{"formula": "BaAu2(SO4)4", "sg": "Fddd", "xc": "ML-HSE06", "predicted band gap [eV]": 3.6}
{"formula": "Y₃Zn₂Ga₄B₃Ru₆", "sg": "P4/mmm", "xc": "ML-HSE06", "predicted band gap [eV]": 0.0}
{"formula": "CsCu2SnS2F3", "sg": "P2", "xc": "ML-HSE06", "predicted band gap [eV]": 1.9}
{"formula": "Be₂Fe₆N", "sg": "Fm3̄m", "xc": "ML-HSE06", "predicted band gap [eV]": 0.0}
{"formula": "C₁₅H₁₇BrN₂O₄", "sg": "P3m1", "xc": "ML-HSE06", "predicted band gap [eV]": 4.0}
{"formula": "K₅OBr₂Cl", "sg": "Immm", "xc": "ML-DD-r²SCANH", "predicted band gap [eV]": 4.1}
{"formula": "RhMn₃N", "sg": "P4̄m2", "xc": "ML-HSEsol", "predicted band gap [eV]": 0.0}
{"formula": "Ge₂₀PdSe₂₁", "sg": "C2/m", "xc": "ML-HSE06", "predicted band gap [eV]": 0.3}